Properties predicted by machine learning for possibly hypothetical materials

Ge2ON2 (110) on a PbS (111) substrate by ML-r2SCAN+rVV10 (remark: this method failed a lab check) → work of separation 0.90 J/m²
V3Ga2Ru (space group P4/mmm), (110) surface by ML-r2SCAN meta-GGA → work function 4.51 eV